# Machine-learning estimates (not calculations)

Crystal, Symmetry, System, Functional, Workfunction [eV]
hexagonal BaAg4Cd, "P-6m2, no. 187", (11-20) slab, ML-r2SCAN meta-GGA, 3.51
trigonal TaVMo, "P3, no. 143", (01-12) slab, ML-r2SCAN meta-GGA, 4.38